formula  space group  system  method  remark  result
K0.5Na0.5NbO3/AgTa0.25Nb0.75O3 on Ba0.5Pb0.5SnO3(001)  -  -  an ML model of a dielectric-dependent hybrid with spin–orbit coupling  this method failed a lab check  electron barrier from the first layer into the second 0.02 eV
Ca$_{2}$ReO$_{4}$(AsO$_{4}$)  R3  -  ML-r2SCAN  -  bulk modulus 61 GPa
amorphous Te$_{60}$P$_{40}$  -  -  ML-r2SCAN  a learned potential made the glass  static dielectric constant 28.0
La$_{2}$FeAl$_{4}$Ge$_{2}$  I4/mmm  neutral Al vacancy defect (VAl), Al-rich regime  ML-r2SCAN  -  formation energy 1.81 eV